In place of calculations or measurements, all entries below give a machine-learned model's estimate of what the named method would yield. Some random noise has been added.

With ML-estimated HSE06, the defect-pair binding energy for a single Ag atom replacing Si and an extra Cr atom between lattice sites on neighbouring sites in SiGe (remark: all defects neutral) is 1.88 eV.
In the ML-estimated HSE06 description of a pair of adjacent defects in Sc2O3 comprising Sr occupying one Sc site and interstitial Nb, the complex binding energy (sum of the two neutral formation energies minus that of the neutral pair) is 5.1 eV.
For SiGe, ordered as zinc blende (the real alloy is random) containing substitutional Pt on the Ge site and a single B atom replacing Ge as nearest neighbours, we find the ML-estimated HSE06 neutral-pair binding energy (positive when the pair is more stable than its separate neutral parts) to be -0.20 eV.
We consider Tl(0001) deposited over S at 1.23 monolayer coverage on ζ-Fe2N-type W2C(101) (remark: this method has passed no lab check, and failed one on pairs that react), for which the ML-estimated r2SCAN+rVV10 relaxed interfacial work of separation is 1.0 J/m².
The entry for ZnO(10-10) (wurtzite structure) coated with Pt(111), with H at 2.0 atoms per nm² at the boundary (remark: this method failed a lab check: a work of adhesion's change between two substrates) records the ML-estimated r2SCAN+rVV10 relaxed work of separation (impurity left on the energetically preferred surface) as 1.8 J/m².
